Approximate values from a learned model for materials that may not exist (not calculations)

Calculations on β-Al0.5Ga1.5O3/β-Al1.25In0.5Ga0.25O3 on β-Al0.75In0.5Ga0.75O3(001) with an ML model of a dielectric-dependent hybrid + SOC (remark: this method failed a lab check) yield a conduction-band edge of β-Al<sub>1.25</sub>In<sub>0.5</sub>Ga<sub>0.25</sub>O<sub>3</sub> above that of β-Al<sub>0.5</sub>Ga<sub>1.5</sub>O<sub>3</sub> of 0.16 eV.

With ML-r2SCAN+rVV10 with HSE06 band edges, we obtain for Fm-3m PrN(100) on Pnma Sb2S3(100) (remark: 4f levels left out) a valence-band edge of PrN above that of Sb<sub>2</sub>S<sub>3</sub> of 1.22 eV.

With ML-r2SCAN+rVV10 with HSE06 band edges, we obtain for Ir(111) on In2O3(0001) (corundum structure) an electron Schottky barrier of 0.42 eV.

Calculations on the crystalline NiTa/a-HfO<sub>2</sub> interface with ML-r²SCAN (remark: a learned potential made the glass) yield an unrelaxed W<sub>ad</sub> of 3.38 J m⁻².

Calculations on Ba<sub>3</sub>CeU<sub>2</sub>O<sub>9</sub> in P3m1, No. 156 with ML-GW (G0W0 from r2SCAN) yield an estimated E<sub>g</sub> of 1.34 eV.

Calculations on TlY<sub>2</sub>Cu<sub>3</sub>O<sub>6</sub> in C2/m, No. 12 with ML-r2SCAN+U yield a compression modulus of 116 GPa.

With ML-GGA-PBEsol, we obtain for Ba6InTcNiPt2 in Cm an electron-phonon resistivity at 300 K of 101 μΩ cm.

With ML-r²SCAN, we obtain for a-Al<sub>2</sub>O<sub>3</sub>–HfO<sub>2</sub>–ZrO<sub>2</sub> (42.9 mol% Al<sub>2</sub>O<sub>3</sub>, 42.9 mol% HfO<sub>2</sub>, 14.3 mol% ZrO<sub>2</sub>) (remark: a learned potential made the glass) a low-frequency dielectric constant of 13.3.

Calculations on Va<sub>Ca</sub><sup>×</sup> in Li<sub>4</sub>CaSi<sub>2</sub>S<sub>2</sub> in P-3m1, No. 164 (Ca-rich) with ML-r²SCAN yield a formation enthalpy of 3.84 eV.

With ML-r²SCAN, we obtain for pliniusite (calcium fluorovanadate) a m<sub>e</sub>* of 16.2 mₑ.

Calculations on Pd5C3Bi in Amm2 with ML-r²SCAN yield an estimated E<sub>g</sub> of 0.00 eV.

With ML-r2SCAN with HSE06 band edges, we obtain for the Ta<sub>2</sub>Co/InP(100) interface (remark: this method failed a lab check) an electron Schottky barrier of 0.41 eV.

Calculations on amorphous Al56Ge44 oxynitride with 30% N with ML-r2SCAN+rVV10 (remark: a learned potential made the glass) yield a formation energy per atom (E<sub>form</sub>) of -2.00 eV atom⁻¹.

Calculations on F-43m YPtSb(110) grown on P4/mbm YB<sub>4</sub>(100) with ML-r2SCAN+rVV10 (remark: this method failed a lab check) yield a work of separation W<sub>sep</sub> of 2.31 J m⁻².

With ML-r²SCAN, we obtain for amorphous SiO2/HfO2 with an oxide layer of 50% Bi and 50% Rb (remark: a learned potential made the glass; this method failed a lab check; the HfO2 is largely crystalline) a V<sub>th</sub> shift of -1.466 V.

With ML-HSE, we obtain for Ni2FeAsO6 in R3 an ε<sub>inf</sub> of 4.93.

Calculations on the TmTiAl (106) surface in Amm2, No. 38 with ML-r²SCAN yield a γ<sub>surf</sub> of 1.54 J m⁻².

With ML-r²SCAN, we obtain for GdSi on ZnSe(001) an interfacial energy γ of -0.98 J m⁻².

With ML-r²SCAN, we obtain for V<sub>3</sub>Fe<sub>5</sub>Zn<sub>2</sub> in P4mm, No. 99 an estimated E<sub>g</sub> of 0.00 eV.

With ML-r2SCAN+rVV10 with HSE06 band edges, we obtain for I4/mmm Sr2ZnN2(001) on P42/mnm MgH2(100) a valence-band edge of Sr<sub>2</sub>ZnN<sub>2</sub> above that of MgH<sub>2</sub> of 3.95 eV.

With ML-HSE06 + SOC, we obtain for the In<sub>0.5</sub>Ga<sub>0.5</sub>P/In<sub>0.375</sub>Ga<sub>0.625</sub>P heterojunction, strained to GaAs (001) (remark: this method failed a lab check) a valence-band edge of In<sub>0.5</sub>Ga<sub>0.5</sub>P above that of In<sub>0.375</sub>Ga<sub>0.625</sub>P of -0.03 eV.

Calculations on P41212 SiO2(101) on P42/ncm AuI(001) with ML-r2SCAN+rVV10 with HSE06 band edges yield a valence-band edge of SiO<sub>2</sub> above that of AuI of -3.80 eV.

Calculations on strontium hydrogen selenite in P-1, No. 2 with ML-r2SCAN and r2SCAN+rVV10 yield an ε<sub>inf</sub> of 2.94.

With ML-r2SCAN+rVV10, we obtain for Bi<sub>2</sub>ScSe<sub>4</sub>Cl in C2/m, No. 12 an estimated E<sub>g</sub> of 1.50 eV.

With ML-r²SCAN, we obtain for the (151) surface of HfCrB4 in Cmmm a γ<sub>surf</sub> of 2.78 J m⁻².

With ML-r²SCAN, we obtain for CdGeAsP in I2<sub>1</sub>2<sub>1</sub>2<sub>1</sub>, No. 24 (remark: without LO-TO splitting) a highest phonon wavenumber at q = 0 (without LO–TO splitting) of 350 cm⁻¹.

Calculations on Cd/Sc site exchange in CdSc<sub>5</sub> in P6/mmm, No. 191 (charge: 0) with ML-r²SCAN yield a total energy change on exchanging the positions of two nearby atoms of 0.87 eV.

Calculations on the Ti(0001)/MoSSe monolayer (S side down) contact with ML-r2SCAN+rVV10 yield a work per unit area to rigidly separate the interface of 3.07 J m⁻².

Calculations on Sr<sub>6</sub>Sc<sub>22</sub>Zn<sub>3</sub>Sn<sub>3</sub> in C2, No. 5 with ML-r²SCAN yield a formation energy from the elements of -0.15 eV atom⁻¹.

Calculations on an amorphous SiO<sub>2</sub>/HfO<sub>2</sub> stack with an oxide layer whose cations are 75% strontium and 25% phosphorus with ML-r²SCAN (remark: a learned potential made the glass; this method failed a lab check; the HfO2 is largely crystalline) yield a V<sub>th</sub> shift of -0.944 V.

With ML-r2SCAN+rVV10, we obtain for the RhZrTe<sub>2</sub> (010) surface in P2<sub>1</sub>/c, No. 14 an electron work function of 4.66 eV.

Calculations on MgIrAl<sub>2</sub> in Fm-3m, No. 225 with ML-r²SCAN yield an electron-phonon resistivity at 300 K of 12.1 μΩ cm.